Machine-learning estimates

We ran ML-r²SCAN on Ti2WPd9 intermetallic in P4/mmm and found that its ΔH_f is -0.4 eV per atom.

When K2CuSiAgSnS6 in P-1 is calculated with ML-r2SCAN+rVV10, the predicted electronic band gap is 1.7 eV.